Values estimated by a neural network for materials that may not exist:

Calculations on Pnma Sr2Ge(001) on R-3m MgB9N(10-11) with ML-r2SCAN+rVV10 (remark: this method failed a lab check) yield a work of separation of 2.1 J/m².
Calculations on hexagonal copper(I) iodide (11-20) on a zinc cyanamide (110) substrate with ML-r2SCAN+rVV10 (remark: this method failed a lab check) yield a work of separation of 0.3 J/m².
With ML-r2SCAN+rVV10, we obtain for Pna21 BiInO3(110) on Pnma CaSnO3(100) (remark: this method failed a lab check) a work of separation of 1.9 J/m².
Calculations on molybdenum monocarbide (11-20) on a tantalum(V) nitride (001) substrate with ML-r2SCAN+rVV10 (remark: this method failed a lab check) yield a work of separation of 3.1 J/m².
Calculations on strontium peroxide (001) on a palladium monogermanide (011) substrate with ML-r2SCAN+rVV10 (remark: this method failed a lab check) yield a work of separation of 1.0 J/m².
With ML-r2SCAN+rVV10, we obtain for Pd5B2 (11-1) on a titanium (0001) substrate (remark: this method failed a lab check) a work of separation of 4.6 J/m².
With ML-r2SCAN+rVV10, we obtain for P-6m2 TaN(10-10) on I-42d CaGeN2(001) (remark: this method failed a lab check) a work of separation of 1.9 J/m².
With ML-r2SCAN+rVV10, we obtain for silver (111) on a magnesium hydride (110) substrate (remark: this method failed a lab check) a work of separation of 0.8 J/m².
With ML-r2SCAN+rVV10, we obtain for yttrium dihydride (110) on a hexaindium heptasulfide (001) substrate (remark: this method failed a lab check) a work of separation of 1.8 J/m².
Calculations on R-3m As(0001) on Pm-3m ScPt3(100), fit 3 with ML-r2SCAN+rVV10 (remark: this method failed a lab check) yield a work of separation of 2.4 J/m².
With ML-r2SCAN+rVV10, we obtain for Fm-3m ThO2(110) on P3221 SiO2(01-11), fit 2 (remark: this method failed a lab check) a work of separation of 2.2 J/m².
Calculations on scandium monogermanide (010) on a cubic tantalum nitride (100) substrate, lattice match 2 with ML-r2SCAN+rVV10 (remark: this method failed a lab check) yield a work of separation of 1.9 J/m².
Calculations on PdGa (111) on a PaAs2 (001) substrate with ML-r2SCAN+rVV10 (remark: this method failed a lab check) yield a work of separation of 2.0 J/m².
With ML-r2SCAN+rVV10, we obtain for Mo3Ga (100) on a titanium monoselenide (10-10) substrate (remark: this method failed a lab check) a work of separation of 2.5 J/m².
With ML-r2SCAN+rVV10, we obtain for gadolinium orthogallate (100) on a distrontium germanide (100) substrate (remark: this method failed a lab check) a work of separation of 1.3 J/m².
With ML-r2SCAN+rVV10, we obtain for TiW (100) [bcc (100)] on a tellurium (10-10) substrate (remark: this method failed a lab check) a work of separation of 3.3 J/m².